Rough figures, taken from calculations and perturbed at random.

As for La migration by the vacancy mechanism in SnO2 (P42/mnm, rutile, on Sn's site, paired with a vacancy of Sn, charge -5) (remark: The guest and the vacancy have formal charges of one sign, so they may repel, and be kept together only by the definition), the max. E_TS over solute jumps with approximate HSE06 hybrid DFT comes out at about 1.4 eV.
According to approximate r2SCAN meta-GGA, the three-dimensional migration energy for migration of the Si_{Cd}–v_{Cd} pair in zincblende cadmium(II) telluride (neutral) equals 2.07 eV.
Result for Al substituting for Ge or Si at the Si/Si₀.₇₅Ge₀.₂₅(001) interface (2D concentration of 1.66×10¹⁴ atoms per cm²) (remark: the alloy is an ordered stand-in), approximate HSE06 hybrid DFT level, impurity segregation energy (interface minus bulk Si₀.₇₅Ge₀.₂₅): about 0.03 eV.
The predicted CBM of In₀.₈₁₂₅Al₀.₁₈₇₅As₀.₇₅P₀.₂₅ relative to InP for InP/In0.8125Al0.1875As0.75P0.25 on InP(001), using approximate HSE06 + spin-orbit coupling, is -0.1 eV.
Property: φ_Bn; system: the SiGe(110)–Sr interface; approximate r2SCAN with HSE06 band edges value: 0.50 eV.
The predicted (-1/+1) defect level above the top of the valence band for a pair made of magnesium incorporated on the titanium sublattice and niobium incorporated on the titanium sublattice in rutile (titania) (remark: sensitive to the host's soft mode; the host may rearrange around Mg_Ti–Nb_Ti(+1)), using approximate r2SCAN meta-GGA, is -0.14 eV.
Estimated VBM of YNiBi relative to Mg₂Si for YNiBi(110)/Mg₂Si(110) (approximate r2SCAN+rVV10 with HSE06 band edges): about 0.9 eV.
